Estimated by a model fitted to DFT

At the surrogate r²SCAN+rVV10 level, Pm-3n V3Si(100) grown on Immm Nb3B4(001) shows a work of separation of 5.21 J/m².
At the surrogate r²SCAN+rVV10 level, Fm-3m BaF2(111) grown on P4_2/mnm FeGa3(111) shows a work of separation of 0.56 J/m².
At the surrogate r²SCAN+rVV10 level, F-43m CdSe(110) grown on R3m GeTe(11-20) shows a work of separation of 0.7 J/m².
At the surrogate r²SCAN+rVV10 level, Fdd2 PdF4(110) grown on P4_2/m La2Pd2O5(100) shows a work of separation of 2.88 J/m².
At the surrogate r²SCAN+rVV10 level, Cmcm ZrGe2(021) grown on I4/mmm Y2BiO2(101) shows a work of separation of 1.07 J/m².
At the surrogate r²SCAN+rVV10 level, Im-3m W(110) grown on R-3c Ga2O3(01-12) (remark: this method failed a lab check: work of separation) shows a work of separation of 2.69 J/m².
At the surrogate r²SCAN+rVV10 level, Pm-3m TiIr3(110) grown on P6_3/mcm Hf5Si3(10-10) shows a work of separation of 6.08 J/m².
According to surrogate r²SCAN+rVV10, Pm-3m Ti3InN(100) on Pm-3m VTc(110) has a work of separation of 4.13 J/m².
According to surrogate r²SCAN+rVV10, Fd-3m TiW(111) [bcc (111)] grown on Pm-3m NiAl(110) has a work of separation of 3.81 J/m².
According to surrogate r²SCAN+rVV10, Pm-3n Mo3Si(100) on P42/mnm SnO2(100) (remark: this method failed a lab check: work of separation) has a work of separation of 2.5 J/m².
According to surrogate r²SCAN+rVV10, P4/mbm Mo3B2(100) grown on I-42d CdGeAs2(101) (remark: this method failed a lab check: work of separation) has a work of separation of 2.88 J/m².
According to surrogate r²SCAN+rVV10, Fm-3m HoS(100) on P6/mmm YB2(11-20) has a work of separation of 1.81 J/m².
At the surrogate r²SCAN+rVV10 level, the Cu3Au(111)/Pd2Si(0001) (Fe2P structure) interface (remark: this method has passed no lab check, and failed one on pairs that react) shows a work of separation of 2.71 J/m².
At the surrogate r²SCAN+rVV10 level, C2/c LaNbO4(110) grown on Pnma BaCO3(001) shows a work of separation of 1.2 J/m².
At the surrogate r²SCAN+rVV10 level, Fm-3m ZrB12(110) grown on Fm-3m Ag(110) shows a work of separation of 2.42 J/m².
According to surrogate r²SCAN+rVV10, Cmce BaB2Se6(001) grown on F-43m ZnSe(110) has a work of separation of 0.24 J/m².
At the surrogate r²SCAN+rVV10 level, I4/mmm In(001) grown on Pbcn V2C(111) shows a work of separation of 2.48 J/m².
According to surrogate r²SCAN+rVV10, Pbcn Mo2C(010) grown on Fm-3m Rb2PbCl6(110) (remark: this method failed a lab check: work of separation) has a work of separation of 1.96 J/m².
At the surrogate r²SCAN+rVV10 level, I4/mcm Mo2B(101) grown on P-6m2 WN(10-10) shows a work of separation of 3.33 J/m².
According to surrogate r²SCAN+rVV10, P4_2/mnm Ti2N(110) grown on P6_3/mmc Tc(10-10) has a work of separation of 4.85 J/m².
At the surrogate r²SCAN+rVV10 level, Pm-3m VIr3(110) on P6/mmm NdGa2(0001) shows a work of separation of 4.5 J/m².
According to surrogate r²SCAN+rVV10, P2_1/c Pd7Se2(001) grown on Cmc2_1 Ge2ON2(100) (remark: this method failed a lab check: work of separation) has a work of separation of 2.3 J/m².
At the surrogate r²SCAN+rVV10 level, Fd-3m Bi2Ru2O7(100) grown on Fm-3m NaF(100) (remark: this method failed a lab check: work of separation) shows a work of separation of 0.56 J/m².
At the surrogate r²SCAN+rVV10 level, Cmcm FeAl6(111) grown on Im-3m Na(110) shows a work of separation of 1.04 J/m².